Estimated by a model fitted to DFT

| crystal | symmetry | case | theory | remark | result |
|---|---|---|---|---|---|
| zinc-blende ZnSe | - | Mo_{i} migration, charge state +1 | estimated r2SCAN | - | migration barrier 0.89 eV |
| diamond-cubic germanium | Fd-3m | substitutional phosphorus adjacent to a copper interstitial defect | ML-estimated HSE06 | - | binding energy (positive if they attract) (between neutral defects) 0.12 eV |
| MgO | Fm-3m | Cd on Mg's site next to Mn on Mg's site | estimated HSE06 | - | binding energy (positive if they attract) (Fermi level at mid-gap) 0.12 eV |
| beta-Ga2O3 | C2/m | C on O's site next to W on Ga's site | estimated HSE06 | - | binding energy (positive if they attract) (C_O(+4) + W_Ga(+2) → C_O–W_Ga(+6)) -2.32 eV |
| bixbyite indium sesquioxide | - | Co_{i} migration, charge state +1 | estimated r2SCAN | - | migration barrier 1.06 eV |
| monoclinic zirconium oxide | P2_1/c | substitutional chlorine impurity at the oxygen site adjacent to a substitutional zinc impurity at the zirconium site | ML-HSE06 | - | binding energy (positive if they attract) (Cl_O(+1) + Zn_Zr(0) → Cl_O–Zn_Zr(+1)) 1.74 eV |
| α-quartz silicon dioxide | - | substitutional carbon impurity at the oxygen site adjacent to a substitutional iron impurity at the silicon site | ML-estimated HSE06 | shallow levels aren't counted | transition level above valence band (+2/+1) 1.12 eV |
| C | Fd-3m | Be on C's site next to Te on C's site | ML-estimated HSE06 | - | binding energy (positive if they attract) (Fermi level at the conduction band's bottom) 1.78 eV |
| elemental silicon-I | - | substitutional arsenic adjacent to a cobalt interstitial defect | ML-predicted HSE06 | shallow levels aren't counted | transition level below conduction band (+1/0) 0.29 eV |
| zinc-blende gallium(III) phosphide | F-43m | substitutional nitrogen impurity at the phosphorus site adjacent to a carbon interstitial defect | ML-estimated HSE06 | - | binding energy (positive if they attract) (between neutral defects) 1.29 eV |
| wurtzite zinc(II) oxide | - | vacancy-mediated gallium diffusion on the oxygen sublattice, charge state -1 | ML-predicted r2SCAN | - | migration barrier 2.57 eV |
| zinc-blende ZnTe | - | Ru_{i} migration, charge state +1 | ML-predicted HSE06 | - | migration barrier 0.87 eV |
| beta-trisilicon tetranitride | - | substitutional carbon impurity at the silicon site adjacent to a substitutional magnesium impurity at the silicon site | ML-estimated HSE06 | - | binding energy (positive if they attract) (Fermi level at mid-gap) 0.62 eV |
| hexagonal lanthanum(III) oxide | P-3m1 | substitutional arsenic impurity at the oxygen site adjacent to a substitutional yttrium impurity at the lanthanum site | ML-HSE06 | - | binding energy (positive if they attract) (As_O(+3) + Y_La(0) → As_O–Y_La(+3)) 0.59 eV |
| molybdenite (molybdenum(IV) sulfide) | P6_3/mmc | substitutional tungsten impurity at the molybdenum site adjacent to a substitutional yttrium impurity at the molybdenum site | surrogate HSE06 | shallow levels aren't counted | transition level above valence band (-1/-2) 0.66 eV |
| 4H-carborundum | - | substitutional magnesium impurity at the silicon site adjacent to a substitutional platinum impurity at the carbon site | ML-HSE06 | - | binding energy (positive if they attract) (Mg_Si(-1) + Pt_C(+1) → Mg_Si–Pt_C(0)) 2.9 eV |
| tetragonal strontium titanium oxide | I4/mcm | substitutional indium impurity at the strontium site adjacent to a substitutional sodium impurity at the titanium site | surrogate HSE06 | - | binding energy (positive if they attract) (In_Sr(+1) + Na_Ti(-3) → In_Sr–Na_Ti(-2)) 0.29 eV |
| zinc-blende InP | F-43m | Ni on In's site next to a vacancy of In | ML-predicted HSE06 | shallow levels aren't counted | transition level above valence band (0/-1) 0.54 eV |
| cubic cerium(IV) oxide | - | substitutional zinc impurity at the cerium site adjacent to a cerium self-interstitial | ML-estimated HSE06 | - | binding energy (positive if they attract) (Zn_Ce(0) + Ce_i(+3) → Zn_Ce–Ce_i(+3)) 1.4 eV |
| HfZrO4 | Pc | I on O's site next to Ta on Zr's site, an ordered alloy | ML-HSE06 | shallow levels aren't counted | transition level above valence band (+1/0) 4.55 eV |
| zinc-blende gallium(III) arsenide | - | Cr_{i} migration, charge state +2 | surrogate r2SCAN | - | migration barrier 0.75 eV |
| BAs | F-43m | Y migration by the vacancy mechanism, zinc-blende, on B's site, paired with a vacancy of B, charge -1 | ML-r2SCAN | - | migration barrier 3.72 eV |
| polar orthorhombic hafnium dioxide | - | As_{i} migration, charge state +1 | estimated r2SCAN | - | migration barrier 1.41 eV |
| alpha-Al2O3 | R-3c | Y on Al's site next to Zr on Al's site | ML-estimated HSE06 | - | binding energy (positive if they attract) (Y_Al(+1) + Zr_Al(+1) → Y_Al–Zr_Al(+2)) -0.09 eV |
| zinc-blende boron nitride | - | Pd_{i} migration, charge state 0 | ML-predicted r2SCAN | - | migration barrier 1.31 eV |
| rutile TiO2 | P42/mnm | Se on O's site next to Zn on Ti's site | estimated HSE06 | shallow levels aren't counted | transition level above valence band (+4/+2) 0.68 eV |
| zircon-type ZrSiO4 | - | Fe_{i} migration, charge state +2 | ML-estimated r2SCAN | - | migration barrier 0.54 eV |
| tetragonal hafnium orthosilicate (HfSiO4) | I4_1/amd | substitutional beryllium impurity at the hafnium site adjacent to a substitutional phosphorus impurity at the silicon site | ML-HSE06 | shallow levels aren't counted | transition level above valence band (+2/+1) 0.26 eV |
| monoclinic indium gallium zinc oxide (InGaZnO4) | P2/m | substitutional arsenic impurity at the indium site adjacent to a substitutional magnesium impurity at the indium site, ordered mixed crystal | estimated HSE06 | - | binding energy (positive if they attract) (between neutral defects) 2.46 eV |
| alpha-gallium(III) nitride | - | cobalt interstitial defect adjacent to a vanadium interstitial defect | surrogate HSE06 | - | binding energy (positive if they attract) (Co_i(+2) + vanadium_i(+2) → Co_i–vanadium_i(+4)) -1.08 eV |
| rutile SnO2 | P42/mnm | Al on Sn's site next to Be on Sn's site | surrogate HSE06 | shallow levels aren't counted | transition level above valence band (+2/+1) 0 eV |
| C54 titanium disilicide | - | vacancy-mediated lithium diffusion on the titanium sublattice | ML-predicted r2SCAN | - | migration barrier 3.28 eV |